Estimates, from a fitted model

compound | ML-estimated thermal conductivity [W/(m K)]
Fe4ScPO10 = 4.35
K4TiS4 = 1.21
AgIn5CdSe9 = 1.31
Fe2BaGeS6 = 1.21
Ir2Eu = 11.0
Sc0.17In0.83N = 17.6
FeSe4V2 = 3.00
PdS3 = 11.0
MnTiMgO4 = 3.87
Al2SiS5 = 3.05
PPd2 = 15.1
ZnCd2S3 = 5.6
cobalt(I) chloride (CoCl) = 3.85
Ga3Zn2Rb2F15 = 2.35
Cu3NbS3.1Se0.9 = 2.99
Mg3Y3P7O20 = 3.69